ML estimates for possibly hypothetical materials (not calculations).

With ML-HSE, we obtain for Ce on Ho's site in HoAsO4 in I41/amd (remark: further charges may be stable; 4f levels left out) a transition level above valence band (+1/0) of 2.74 eV. With ML-r²SCAN, we obtain for the (100) surface plane of Mg2N3Nb in No. 136 an adsorption energy of H by r2SCAN of -0.02 eV. Calculations on F-43m CuCl(110) on P63/mmc MoSe2(0001) with ML-r2SCAN+rVV10 (remark: this method failed a lab check) yield a work of separation of 0.24 J/m². With ML-r²SCAN, we obtain for scandium monotelluride in No. 194 a mean linear thermal expansion at 300 K of 13.4 ppm/K. Calculations on Ge3PTc5 in No. 193 with ML-r²SCAN yield a resistivity at 300 K of 116 μΩ cm. Calculations on amorphous Si58N30B12 oxide with ML-r2SCAN+rVV10 (remark: a learned potential made the glass) yield a density of 2.55 g/cm³. Calculations on CuHfO4SY in No. 2 with ML-r²SCAN (remark: without LO-TO splitting) yield a top optical phonon of 801 cm⁻¹. With ML-r²SCAN, we obtain for Ba4InNbO8 in No. 65 a mean electron mass of 1.32 electron masses. Calculations on Si/In0.3125Al0.375Ga0.3125P on GaAs(001) with ML-HSE06+SOC (remark: this method failed a lab check) yield an electron barrier from the first layer into the second of 0.65 eV. Calculations on Cu alloyed with As (T = 650 K) with ML-r²SCAN yield a free energy of segregation to grain boundaries of -0.60 eV. With ML-r2SCAN+rVV10, we obtain for TaSi2(0001) on a NiSb(10-11) substrate (remark: this method failed a lab check) a work of separation of 3.21 J/m². Calculations on the Sn/BAs(110) interface with ML-r²SCAN yield an interface energy of 0.90 J/m². With ML-r2SCAN+rVV10, we obtain for ML WSi2N4 contacted by NbC(100) a unrelaxed work of separation of 0.43 J/m². With ML-r2SCAN with HSE06's shift, we obtain for amorphous Pb59In24Se17 (at.%) (remark: a learned potential made the glass; this method failed a lab check) a predicted Tauc gap of 0.85 eV. Calculations on Cu3Au(111)/WO3(010) (monoclinic tungsten trioxide structure) with ML-r2SCAN+rVV10 (remark: this method failed a lab check) yield a work of separation of 0.67 J/m². With ML-r²SCAN, we obtain for a dilute Sn solute in W in Pm-3n a heat of solution from its element of 1.64 eV. With ML-r2SCAN+U, we obtain for AuPtCuF6 in P312 a bulk modulus of 59 GPa. Calculations on substitutional thulium on the iridium site in Be2Ge2IrP3 in No. 5 (optimal growth conditions for forming the defect) with ML-r2SCAN with HSE06 band edges (remark: further charges may be stable) yield a formation energy with Fermi level in mid gap of 3.78 eV. With an ML model of a learned potential, we obtain for amorphous Al0.86Mg0.14O1.11N0.21 a density of 2.92 g/cm³. With ML-r²SCAN, we obtain for As2BaRh2Y in No. 164 a predicted band gap of 0.00 eV. With ML-r²SCAN, we obtain for the (010) surface plane of SbSrTe3 in No. 14 an ionization potential of 4.78 eV. Calculations on the Ni5Ga3/ZnS(001) interface with ML-r2SCAN with HSE06 band edges (remark: this method failed a lab check) yield an electron barrier of 1.39 eV. With ML-r2SCAN+rVV10, we obtain for the (111) surface plane of AlS2Tl in No. 140 a surface energy of 0.39 J/m². Calculations on CrMnSe4 in No. 10 with ML-HSE yield a predicted band gap of 0.00 eV.